Predictions of a model fitted to DFT for possibly hypothetical materials (not first-principles results)

| Formula | Symmetry | Theory | Modulus of rigidity [GPa] |
|---|---|---|---|
| LiAlO2 | P2/m | ML-r2SCAN meta-GGA | 86 |
| MgTiAu2 | Fm-3m | ML-r2SCAN meta-GGA | 37.9 |
| tetragonal Zr<sub>2</sub>SnAsTe<sub>2</sub> | P-4m2 | ML-r2SCAN+rVV10 | 44.7 |
| monoclinic Rb<sub>2</sub>Tb<sub>4</sub>Te<sub>7</sub> | P2<sub>1</sub>/c | ML-r2SCAN+rVV10 | 16.9 |
| trigonal Np<sub>4</sub>U<sub>2</sub>PS<sub>4</sub> | P3m1 | ML-r2SCAN meta-GGA | 44.9 |
| orthorhombic Cu<sub>8</sub>Pt | Immm | ML-r2SCAN meta-GGA | 60 |
| cubic La<sub>7</sub>NiSb<sub>5</sub>As<sub>2</sub> | Fd-3m | ML-r2SCAN meta-GGA | 32.9 |
| tetragonal Al<sub>5</sub>Cu<sub>2</sub>Sb | I4/mcm | ML-r2SCAN meta-GGA | 33.6 |